Rough figures, taken from calculations and perturbed at random.

For the Schottky barrier to the valence band of trigonal HfTe₂(0001) on top of tetragonal TeO₂(110) (remark: this method failed a lab check: a barrier's change between two metals on one substrate), approximate r²SCAN+rVV10 with HSE06 band edges yields 1.26 eV.
Result for a Cr(110) contact to single-layer phosphorene (remark: the sheet didn't stay whole; this method failed a lab check: a barrier's change between two contacts, against spectra), approximate r²SCAN+rVV10 with HSE06 band edges level, Schottky barrier to the valence band: about 1.16 eV.
The predicted Schottky barrier to the valence band for a LaSi contact to Si(001), with Se segregated at the interface (remark: this method failed its lab check), using approximate r²SCAN with HSE06 band edges, is about 0.86 eV.
[approximate r²SCAN+rVV10 with HSE06 band edges] The Schottky barrier to the valence band for Pm-3m MgPd(100) on 6H SiC(10-10) (remark: this method failed a lab check: a barrier's change between two metals on one substrate) is about 1.1 eV.
We consider P63/mcm Y5Ge3(0001) on P63/mmc InSe(0001) (remark: this method failed a lab check: a barrier's change between two metals on one substrate), for which the approximate r²SCAN+rVV10 with HSE06 band edges Schottky barrier to the valence band is about 0.31 eV.
